These calculated values have been blurred a little, so none is exact

1. bixbyite Sc2O3, (F(O) + Zr(Sc)) complex: approximate HSE E_bind for F(O)× + Zr(Sc)′ ⇌ (F(O)-Zr(Sc))′ (positive = bound) -0.02 eV
2. monoclinic HfO2 (space group P21/c, No. 14), (Sc(Hf) + H(i)) complex: approximate HSE E_bind for neutral pair from neutral constituents (positive = bound) 5.28 eV
3. 4H-SiC, (N(i) + N(i)) complex: approximate HSE (remark: the host may rearrange around N_i–N_i(+2); N_i can rearrange into a lower defect) E_bind for N(i)• + N(i)• ⇌ (N(i)-N(i))•• (positive = bound) 3.95 eV
4. ordered Hf0.5Zr0.5O2 (space group Pc, No. 7), (Sc(Hf) + H(i)) complex, compositionally ordered alloy: approximate HSE E_bind for Sc(Hf)′ + H(i)• ⇌ (Sc(Hf)-H(i))× (positive = bound) 0.38 eV
5. monoclinic ZrO2 (space group P21/c), Ge on Zr's site next to Mg on Zr's site: approximate HSE (remark: the host may rearrange around Ge_Zr–Mg_Zr(0); the host may rearrange around Mg_Zr(+2)) E_bind for Fermi level at the host's own trapped hole's level (positive = bound) -0.21 eV
6. theta-Al2O3, (Hf(Al) + Vac(O)) complex: approximate HSE E_bind for neutral pair from neutral constituents (positive = bound) 0.96 eV
7. InGaZnO4 (space group P2/m), Sn on Ga's site next to a vacancy of In, an ordered alloy: approximate HSE (remark: Sn_Ga–v_In(-2) can rearrange into a lower defect; Sn_Ga–v_In can rearrange into a lower defect) E_bind for Sn(Ga)• + Vac(In)′′′ ⇌ (Sn(Ga)-Vac(In))′′ (positive = bound) 1.11 eV
8. alpha-quartz SiO2 (space group P3221, No. 154), (Ge(Si) + O(i)) complex: approximate HSE E_bind for Ge(Si)× + O(i)• + h⁺ ⇌ (Ge(Si)-O(i))•• (positive = bound) 1.05 eV
9. diamond-cubic Ge, (C(Ge) + N(Ge)) complex: approximate HSE E_bind for neutral pair from neutral constituents (positive = bound) 0.33 eV
10. zinc blende AlAs, (Si(Al) + Si(Al)) complex: approximate HSE E_bind for Si(Al)• + Si(Al)• ⇌ (Si(Al)-Si(Al))•• (positive = bound) -0.49 eV
11. HfSiO4 (space group I41/amd, No. 141), (La(Hf) + Ti(Hf)) complex: approximate HSE E_bind for La(Hf)′ + Ti(Hf)′′ ⇌ (La(Hf)-Ti(Hf))′′′ (positive = bound) -0.76 eV
12. sinoite (Si2N2O), (F(O) + Vac(Si)) complex: approximate HSE (remark: the host may rearrange around F_O–v_Si(0); v_Si can rearrange into a lower defect) E_bind for F(O)• + Vac(Si)′ ⇌ (F(O)-Vac(Si))× (positive = bound) 4.33 eV